Surrogate-model predictions

Rh(001)–Hf-terminated HfB2(0001) (aluminium diboride structure) interface by estimated r²SCAN+rVV10 (remark: this method has passed no lab check, and failed one on pairs that react) => work of interfacial separation per unit area 6.61 J/m^2
cubic LaZn(111) on hexagonal TiB2(10-11) by estimated r²SCAN+rVV10 => interface separation energy 2.7 J/m^2
rhombohedral PtCoO2(0001) on rhombohedral Zr3O(0001) by estimated r²SCAN+rVV10 => interface separation energy 6.95 J/m^2
hexagonal Ti(10-11) on tetragonal Nb5Ge3(110) by estimated r²SCAN+rVV10 => interface separation energy 4.41 J/m^2
RuAl(110) on LaGaO3(100) (orthorhombic perovskite structure) by estimated r²SCAN+rVV10 (remark: this method failed a lab check: a work of adhesion's change between two substrates) => work of interfacial separation per unit area 2.26 J/m^2
orthorhombic Ru5Si3(110) on cubic Na2S(111) by estimated r²SCAN+rVV10 (remark: this method failed a lab check: work of separation) => interface separation energy 1.05 J/m^2
cubic HoHg(100) on cubic Pt(100) by estimated r²SCAN+rVV10 => interface separation energy 5.24 J/m^2
cubic LaCd(110) on tetragonal VNi3(101) by estimated r²SCAN+rVV10 => interface separation energy 3.52 J/m^2